Values estimated by a neural network for possibly hypothetical materials.

With ML-DFT (r2SCAN), we obtain for a-SiAlOxNy (Si:Al = 74:26, O:N = 62:38) (remark: a learned potential made the glass) an estimated electronic gap counting tail states of 3.69 eV. Calculations on a film of crystalline WYPd2 on a-Al2O3 with ML-DFT (r2SCAN) (remark: a learned potential made the glass; this method failed a lab check) yield a metal gate effective work function of 3.88 eV. With ML-HSE06 + SOC, we obtain for the ZnSe/AlAs heterojunction on a (110) GaSb substrate (remark: this method failed a lab check) a ΔE_v (first layer relative to the second layer) of -0.47 eV. Calculations on YbIn2N2F15 (C2) with ML-DFT (r2SCAN) yield an effective mass of electrons of 48 mₑ. With ML-r2SCAN with HSE06's shift, we obtain for a-Ga0.1Te0.39Se0.51 (remark: a learned potential made the glass; this method failed a lab check) an estimated Tauc-plot optical bandgap of 0.77 eV. With ML-DFT (r2SCAN), we obtain for Zr3NiAu2 (Cmmm) a free-carrier plasma frequency of 4.38 eV. With ML-hybrid DFT (HSE06), we obtain for the Fe self-interstitial in Fe2O2S (P-3m1) (remark: further charges may be stable) an acceptor ionization energy (0/-1) of 1.81 eV. With ML-DFT (r2SCAN), we obtain for amorphous Si68La32 oxynitride with 26% N (remark: a learned potential made the glass) a formation energy E_f of -2.67 eV atom⁻¹. With ML-DFT (r2SCAN), we obtain for K8Te2H2S3N (P-1) a modulus of rigidity of 8.5 GPa. With ML-r2SCAN on a learned potential's paths, we obtain for P diffusion via vacancies in Ge3P4 (Pnma) (ion charge: -3, path: the easiest) an activation energy for migration of 0.83 eV. With ML-DFT (r2SCAN), we obtain for (Gd,Pm)O_x-inserted amorphous SiO2/HfO2 (inserted cations: 50% Gd, 50% Pm) (remark: a learned potential made the glass; this method failed a lab check; the HfO2 is largely crystalline) a shift in threshold voltage of -0.508 V. Calculations on a (1 1 0) slab of Sr2Cu3Sn5 (Ibam) with ML-DFT (r2SCAN) yield an E_ad of O using r²SCAN of -0.38 eV. With ML-r2SCAN+rVV10, we obtain for 2L-ZrTeSe (remark: this method failed a lab check) a work of adhesion (W_ad) of 0.295 J/m^2. Calculations on Al3Ga8Rh4N15 (R-3m) with ML-DFT (r2SCAN) yield a clamped-ion dielectric permittivity ε(∞) of 7.84. Calculations on bismuth monoselenide (P-3m1) with ML-r2SCAN+D4 yield a bulk modulus of 32.7 GPa. Calculations on Ta14Zn8In2GeO48 (Cm) with ML-DD-r2SCANH with spin-orbit coupling yield an estimated band gap of 5.41 eV.